Calculated results with some random noise added

* ferroelectric orthorhombic HfO$_{2}$, pair made of titanium on the hafnium site and carbon on the oxygen site: approximate HSE06 (remark: the host may rearrange around C_O–Ti_Hf(+6); C_O–Ti_Hf(+6) may not be converged; the host may rearrange around C_O–Ti_Hf(+4)) (6+/4+) charge transition level above the VBM 1.69 eV
* As$_{2}$GaIn (space group P-4m2), Zr$_{\mathrm{i}}$ migration, ordered zinc-blende, q=+2: approximate r2SCAN E$_{mig}$ within the (0 0 1) plane 1.17 eV
* beta-Ga$_{2}$O$_{3}$, pair made of indium on the gallium site and chlorine on the oxygen site: approximate HSE06 binding energy of the complex for n-type limit, E$_{F}$ = E$_{c}$ (positive if bound) -0.33 eV
* rhombohedral AlLaO$_{3}$ (space group R-3c), pair made of nitrogen on the oxygen site and fluorine on the oxygen site: approximate HSE06 binding energy of the complex for (F$_{\mathrm{O}}$-N$_{\mathrm{O}}$)$^{5+}$ from F$_{\mathrm{O}}^{+}$ + N$_{\mathrm{O}}^{4+}$ (positive if bound) 0.07 eV
* monoclinic O$_{2}$Zr, pair made of tantalum on the zirconium site and strontium on the zirconium site: approximate HSE06 binding energy of the complex for (Sr$_{\mathrm{Zr}}$-Ta$_{\mathrm{Zr}}$)$^{-}$ from Sr$_{\mathrm{Zr}}^{2-}$ + Ta$_{\mathrm{Zr}}^{+}$ (positive if bound) 0.82 eV
* wurtzite GaN (space group P63mc), Al on Ga's site next to interstitial Ga: approximate HSE06 (remark: Al_Ga–Ga_i(+3) has rearranged away from the named sites; the host may rearrange around Al_Ga–Ga_i(+1)) (3+/+) charge transition level above the VBM 2.15 eV
* HfO$_{4}$Zr (space group Pc), nitrogen on the oxygen site, ordered arrangement of the alloy atoms: approximate HSE06 (remark: the host may rearrange around N_O(+5); N_O(+5) may not be converged) (5+/3+) charge transition level above the VBM 0.67 eV
* tetragonal O$_{3}$SrTi (space group I4/mcm), pair made of the hydrogen interstitial and a titanium monovacancy: approximate HSE06 (remark: sensitive to the host's soft mode; the perfect host can distort, which the reference lacks; the host may rearrange around v_Ti–H_i(0); the host may rearrange around v_Ti(0); v_Ti can rearrange into a lower defect) binding energy of the complex for neutral pair from neutral constituents (positive if bound) 2.8 eV
* α-quartz SiO2 (space group P3221), N on O's site next to P on Si's site: approximate HSE06 binding energy of the complex for (N$_{\mathrm{O}}$-P$_{\mathrm{Si}}$)$^{+}$ from N$_{\mathrm{O}}^{0}$ + P$_{\mathrm{Si}}^{+}$ (positive if bound) 0.29 eV
* zinc-blende GaAs (space group F-43m), Te on As's site next to Te on As's site: approximate HSE06 binding energy of the complex for neutral pair from neutral constituents (positive if bound) 0.15 eV
* ZrSiO4 (space group I41/amd), vacancy of Si next to interstitial H: approximate HSE06 (remark: the host may rearrange around v_Si–H_i(+1); the host may rearrange around v_Si–H_i(0)) (+/0) charge transition level above the VBM 1.27 eV
* AlAs (space group F-43m), Te migration by the vacancy mechanism, zinc-blende, on As's site, paired with a vacancy of As, charge +2: approximate HSE06 (remark: The guest and the vacancy have formal charges of one sign, so they may repel, and be kept together only by the definition) E$_{m}$ (3D) 2.65 eV
* SeZn, Ru$_{\mathrm{i}}$ migration, q=+2: approximate r2SCAN (remark: The program warned of excitonic_instability at the lowest form or on the highest hop, so an electronic state may not be the lowest; At the highest saddle the closed shell isn't the lowest electronic state; If the spin changes on the way, to 2 unpaired electrons, the barrier in r2SCAN in the smaller cell could be as low as 1.50 eV; If the spin changes on the way, to 4 unpaired electrons, the barrier in r2SCAN could be as low as 1.34 eV) E$_{m}$ (3D) 2.08 eV
* 4H-CSi, pair made of titanium on the silicon site and fluorine on the carbon site: approximate HSE06 binding energy of the complex for p-type limit, E$_{F}$ = E$_{v}$ (positive if bound) 0.37 eV
* MoS$_{2}$ (space group P6$_{3}$/mmc), Ga$_{\mathrm{i}}$ migration, bulk 2H, q=+1: approximate HSE06 (remark: r2SCAN's barrier changed by -0.12 eV from the smaller supercell to the larger, so it may not be converged in the cell's size) E$_{mig}$ within the (0 0 1) plane 1.33 eV
* C (space group Fd-3m), pair made of beryllium at a substitutional site and arsenic at a substitutional site: approximate HSE06 binding energy of the complex for (As$_{\mathrm{C}}$-Be$_{\mathrm{C}}$)$^{0}$ from As$_{\mathrm{C}}^{+}$ + Be$_{\mathrm{C}}^{-}$ (positive if bound) 2.41 eV